Estimates, from a fitted model

For each compound: ML-estimated elastic constant C11 [GPa]; ML-estimated point of fusion [kelvins]; ML-estimated θ_D [K]
Fe0.18Ni0.82 247 1618 450
CsZrICl4 22.8 752 130
ZnN (P6_3/mmc) 238 1226 450
Mn0.629Zn0.111Fe0.18Mg0.08Al1.99O4 271 1962 710
Sc3Sn7 115 1211 270
ZrBi2 137 1369 210
Cs2SeBr6 19.3 899 130
Ba3Sc2SeO5 154 1966 320